Machine-learning estimates, not calculations

cassiterite (O2Sn), pair made of Sn-site Hf and the vanadium interstitial
functional: ML-estimated HSE06
pair binding energy (Hf_{Sn}^0 + vanadium_{i}^0 → (Hf_{Sn}-vanadium_{i})^0, positive = bound): 0.25 eV

β-Ga2O3, pair made of O-site N and an O self-interstitial
functional: estimated HSE06
pair binding energy (N_{O}^+1 + O_{i}^+1 → (N_{O}-O_{i})^+2, positive = bound): 1.64 eV

bixbyite In2O3 in No. 206, pair made of In-site Cd and the Ni interstitial
functional: estimated HSE06
pair binding energy (neutral pair from neutral constituents, positive = bound): 2.55 eV

monoclinic HfO2, pair made of Hf-site Cu and antisite O on the Hf sublattice
functional: ML-estimated HSE06
pair binding energy (Cu_{Hf}^-1 + O_{Hf}^0 → (Cu_{Hf}-O_{Hf})^-1, positive = bound): 1.08 eV

hexagonal La2O3, pair made of La-site Ge and the Na interstitial
functional: ML-predicted HSE06
pair binding energy (neutral pair from neutral constituents, positive = bound): 2.93 eV

tetragonal SrTiO3 in I4/mcm, As on O's site next to a vacancy of O
functional: estimated HSE06
pair binding energy (Fermi level at the host's own trapped hole's level, positive = bound): -0.77 eV

zinc-blende GeSi, pair made of Ge-site Al and the Li interstitial, an ordered alloy
functional: ML-predicted HSE06
pair binding energy (Al_{Ge}^-1 + Li_{i}^+1 → (Al_{Ge}-Li_{i})^0, positive = bound): 0.45 eV

monoclinic ZrO2 in P21/c, La on Zr's site next to Lu on Zr's site
functional: ML-predicted HSE06
pair binding energy (La_{Zr}^+1 + Lu_{Zr}^+1 → (La_{Zr}-Lu_{Zr})^+2, positive = bound): 1.1 eV

zinc-blende GaAs in F-43m, B on Ga's site next to interstitial K
functional: ML-estimated HSE06
pair binding energy (neutral pair from neutral constituents, positive = bound): -0.06 eV

diamond-cubic Ge, pair made of substitutional B and the Be interstitial
functional: ML-estimated HSE06
pair binding energy (B_{Ge}^-1 + Be_{i}^0 → (B_{Ge}-Be_{i})^-1, positive = bound): 0.42 eV

HfO4Zr in No. 7, pair made of Zr-site Fe and Hf-site Si, an ordered alloy
functional: ML-predicted HSE06
pair binding energy (Fe_{Zr}^-1 + Si_{Hf}^0 → (Fe_{Zr}-Si_{Hf})^-1, positive = bound): 0.26 eV

wurtzite GaN, pair made of N-site Si and Ga-site W
functional: surrogate HSE06
pair binding energy (Si_{N}^-1 + W_{Ga}^+2 → (Si_{N}-W_{Ga})^+1, positive = bound): 1.96 eV

HfSiO4 in I41/amd, K on Si's site next to a vacancy of Si
functional: ML-HSE06
pair binding energy (neutral pair from neutral constituents, positive = bound): 3.28 eV

θ-Al2O3 in C2/m, Si on O's site next to interstitial K
functional: ML-estimated HSE06
pair binding energy (Fermi level at the valence band maximum, positive = bound): -1.32 eV

2H-Se2W, pair made of W-site Re and the Fe interstitial
functional: ML-predicted HSE06
pair binding energy (Re_{W}^0 + Fe_{i}^0 → (Re_{W}-Fe_{i})^0, positive = bound): 0.43 eV

BN in F-43m, C on B's site next to Y on B's site
functional: ML-HSE06
pair binding energy (C_{B}^-1 + Y_{B}^0 → (C_{B}-Y_{B})^-1, positive = bound): 1.19 eV

anatase TiO2 in I41/amd, N on O's site next to Re on Ti's site
functional: ML-predicted HSE06
pair binding energy (N_{O}^-1 + Re_{Ti}^+3 → (N_{O}-Re_{Ti})^+2, positive = bound): 0.9 eV

sphalerite-type CdTe, pair made of Cd-site Na and Te-site O
functional: ML-HSE06
pair binding energy (Fermi level at the conduction band minimum, positive = bound): 0.67 eV

w-AlN, pair made of N-site As and Al-site Hf
functional: estimated HSE06
pair binding energy (As_{N}^0 + Hf_{Al}^-1 → (As_{N}-Hf_{Al})^-1, positive = bound): 0.75 eV

2H-MoS2, pair made of S-site N and Mo-site Sc
functional: estimated HSE06
pair binding energy (N_{S}^0 + Sc_{Mo}^-1 + h⁺ → (N_{S}-Sc_{Mo})^0, positive = bound): 0.59 eV

cubic AsB, pair made of B-site Sr and B-site Zn
functional: ML-estimated HSE06
pair binding energy (Fermi level at the conduction band minimum, positive = bound): -0.4 eV

fluorite CaF2, pair made of Ca-site Li and the Na interstitial
functional: ML-predicted HSE06
pair binding energy (neutral pair from neutral constituents, positive = bound): 8.9 eV

zinc-blende AlAs in F-43m, Be on Al's site next to Hf on Al's site
functional: ML-HSE06
pair binding energy (Fermi level at the valence band maximum, positive = bound): 0.42 eV

zinc-blende GaP in No. 216, pair made of Ga-site Be and Ga-site In
functional: ML-predicted HSE06
pair binding energy (Be_{Ga}^-1 + In_{Ga}^0 → (Be_{Ga}-In_{Ga})^-1, positive = bound): 0.05 eV